Surrogate-model predictions

Task: estimate the ML-predicted DFT-HSE06 result for a Si–Re defect pair (Si_Be–Re_Be) in α-beryllium oxide.
Answer: Eb (energy released on pairing) for Re_Be³⁺ + Si_Be²⁺ -> (Re_Be–Si_Be)⁵⁺ -3.68 eV

Q: What does surrogate DFT-HSE06 give for a Fe–Zr defect pair (Feᵢ–Zr_Al) in alpha-alumina (#167)?
A: The Eb (energy released on pairing) for Fermi level at the valence band maximum is -1.21 eV.

Task: estimate the ML-predicted DFT-r2SCAN result for interstitial Cr diffusion in calcium fluoride (CaF₂) (#225) (fluorite-type, +3 charge state).
Answer: migration barrier 2.39 eV

Q: What does ML-DFT-HSE06 give for Ba on Ga's site next to Mo on Ga's site in beta-Ga2O3 (C2/m) (remark: shallow levels aren't counted)?
A: The (1+/0) charge transition level above the VBM is 2.42 eV.